Rough figures, taken from calculations and perturbed at random

Formula & Space group & Case & Functional & Result \\
\hline
wurtzite GaN & #186 & Sc$_{Ga}$-Si$_{Ga}$ associate & approximate HSE06 & E$_{b}$ (neutral defects, energy cost of separating the pair) -0.04 eV \\
monoclinic HfO2 & P21/c & In on Hf's site next to N on O's site & approximate HSE06 & E$_{b}$ (In$_{Hf}^{-1}$ + N$_{O}^{+2}$ ⇌ (In$_{Hf}$-N$_{O}$)$^{+1}$, energy cost of separating the pair) 0.97 eV \\